La3Au2N (Cmcm) by ML-DFT (r2SCAN) -> Young's modulus 45 GPa
BiAuO3 (Pnma) by ML-DFT (r2SCAN) -> ionic permittivity 26
Cr<sub>2</sub>Rh<sub>2</sub>C (R-3m, no. 166) by ML-DFT (r2SCAN) -> elastic constant (C11) 456 GPa
Ba<sub>2</sub>Mg<sub>2</sub>(WO<sub>4</sub>)<sub>2</sub>(TeO<sub>3</sub>) (P2<sub>1</sub>/c, no. 14) by ML-DFT (r2SCAN) -> distance to the next conduction band 0.0 eV